Surrogate-model predictions for materials that may not exist (not calculations).

When Sc$_{4}$Cd$_{3}$Se$_{9}$ [C2] is calculated with ML-DFT-HSE06, the predicted energy gap is 1.9 eV.
When amorphous Al51Hf28Ta21 oxide is calculated with ML-r²SCAN with HSE06's shift (remark: a learned potential made the glass; this method failed a lab check), the predicted Tauc gap energy E$_{T}$ is 5.0 eV.